These calculated values have been blurred a little, so none is exact.

If you need the ΔE$_{v}$ (bottom layer relative to the top layer) for 1L-MoSi$_{2}$N$_{4}$/1L-MgAl$_{2}$Se$_{4}$ (remark: this method failed a lab check: barrier for holes), approximate r²SCAN+rVV10 with HSE06 band edges gives about 1.06 eV.
The approximate r²SCAN with HSE06 band edges number for the Schottky barrier to the valence band of ZrAl$_{3}$/ZnO(0001) (remark: this method failed its lab check) is 1.9 eV.
The approximate r²SCAN+rVV10 with HSE06 band edges functional places the ΔE$_{c}$ (top layer relative to the bottom layer) for 1L-YOBr/1L-WSi$_{2}$N$_{4}$ at about 0.70 eV.
The approximate HSE06 hybrid DFT number for the energy change on moving the impurity from the main interface site to the Si site in the second atomic layer of Si$_{0.5}$Ge$_{0.5}$ of Ga substituting for Ge or Si at the Si$_{0.5}$Ge$_{0.5}$/Si(111) heterointerface (1.95·10¹⁴ at./cm²) (remark: the alloy is an ordered stand-in) is about -0.1 eV.
The approximate HSE06 + SOC value of the ΔE$_{v}$ (first layer relative to the second layer) for Al$_{x}$Ga$_{1-x}$N (x = 0.4375)/In$_{x}$Al$_{1-x}$N (x = 0.0625) grown on AlN(0001) (remark: this method failed a lab check: barrier for holes) is about 0.25 eV.
Modelling a crystalline Au electrode on amorphous ZrO$_{2}$, with 7 O/nm² at the interface (remark: a learned potential made the glass) with approximate r2SCAN meta-GGA, one finds that the unrelaxed W$_{sep}$ is 2.47 J m⁻².
We consider an interstitial Br atom at the Si$_{0.5}$Ge$_{0.5}$-on-Si(110) interface (1.19·10¹⁴ at./cm²) (remark: another sort of site lies lower; the alloy is an ordered stand-in), for which the approximate HSE06 hybrid DFT segregation energy E$_{seg}$ from the Si$_{0.5}$Ge$_{0.5}$ interior is 0.03 eV.
Evaluating the segregation energy E$_{seg}$ from the In$_{0.5}$Ga$_{0.5}$As interior for Be incorporated on Ga or In sites at the In$_{0.5}$Ga$_{0.5}$As/InP(001) heterojunction interface (1.43·10¹⁴ at./cm²) with approximate r2SCAN meta-GGA gives about 0.0 eV.
The ΔE$_{c}$ (top layer relative to the bottom layer) that approximate r²SCAN+rVV10 with HSE06 band edges assigns to 1L-AlOCl/1L-PdS$_{2}$ is 3.0 eV.
For P6/mmm YSi2(10-10) on F-43m SiC(110) (remark: this method failed a lab check: work of separation), the approximate r²SCAN+rVV10 work of separation is 2.6 J m⁻².
For a Ba–Mg defect pair (BaHf–MgHf) in monoclinic hafnia (remark: the host may rearrange around Ba_Hf–Mg_Hf(-2)), the approximate HSE06 hybrid DFT metastable (2−/3−) thermodynamic transition level below the conduction band edge is about 2.9 eV.
Estimated E$_{m}$ (3D) for migration of the Ga$_{\mathrm{Co}}$–V$_{\mathrm{Co}}$ pair in hcp cobalt (approximate r2SCAN meta-GGA): 1.21 eV.
